Crystal, Space group, Case, Theory, Remark, Result
crystalline W3La on amorphous HfO2 with 7 O/nm² between them, -, -, ML-r2SCAN meta-GGA, a learned potential made the glass; this method failed a lab check, gate electrode EWF 3.48 eV
La3AuO, Pm-3m, (110) surface, ML-RPBE, -, adsorption energy of atomic hydrogen at the GGA-RPBE level -0.62 eV
Pr₃YN₄, #13, -, "ML-r2SCAN, averaged at 300 K, over all directions", -, average hole effective mass 0.52 m_0
PdAs₂ contact on Ge(001), -, -, ML-r2SCAN meta-GGA, -, interface energy E_int 0.82 J/m²
CdLi₄Cs₂I₇Br, #160, (022̄1) surface plane, ML-r2SCAN+rVV10, -, surface energy γ 0.23 J/m²
CuZn(110)/KCl(001) interface, -, -, ML-r2SCAN+rVV10 with HSE06 band edges, -, electron injection barrier 3.38 eV
ZnₓCd₁₋ₓSe (x = 0.25)/In₀.₅₆₂₅Al₀.₂₅Ga₀.₁₈₇₅As heterojunction on a (001) GaP substrate, -, -, ML-HSE06 with spin–orbit coupling, this method failed a lab check, valence band lineup (first layer measured from the second layer) -0.74 eV
melt-quenched amorphous (Bi₂O₃)₀.₃₅₁(TiO₂)₀.₆₄₉, -, -, ML-r2SCAN with HSE06's shift, a learned potential made the glass; this method failed a lab check, predicted optical band gap Eg from the Tauc plot 3.61 eV
HgNa₂GeTe₄, #121, (110) surface plane, ML-r2SCAN meta-GGA, -, surface energy γ 0.19 J/m²
Rh₄Ni₅Cu, #12, -, ML-r2SCAN meta-GGA, -, enthalpy of formation 0.04 eV/atom
InAc₅Te₄, #87, -, ML-r2SCAN meta-GGA, -, modulus of rigidity 24.6 GPa
Pt(111) on WO2(111) (tugarinovite structure), -, -, ML-r2SCAN+rVV10, this method failed a lab check, work of separation 2.13 J/m²
melt-quenched amorphous Ga₁₀Ge₂₉Se₆₁, -, -, ML-r2SCAN with HSE06's shift, a learned potential made the glass; this method failed a lab check, predicted optical band gap Eg from the Tauc plot 1.43 eV
TiN(001) on Ti-ended PbTiO3(100) (tetragonal perovskite structure), -, -, ML-r2SCAN+rVV10 with HSE06 band edges, -, electron injection barrier 0.34 eV
Fm-3m NaCl(100) on Pn-3m Cu2O(110), -, -, ML-r2SCAN+rVV10 with HSE06 band edges, -, valence band lineup (film measured from the substrate) -3.37 eV
pyrochlore thulium titanate, -, substitutional manganese on the titanium site (Mn_Ti), ML-HSE06 hybrid DFT, further charges may be stable; 4f levels left out, (0/−) thermodynamic transition level above the valence band edge 2.67 eV